Predictions of a model fitted to DFT for materials that may not exist (not first-principles results).

P63/mmc Ti3Al(0001) on P42/mnm TiO2(100)
functional: ML-r²SCAN+rVV10
remark: this method failed a lab check
work of separation: 3.11 J/m²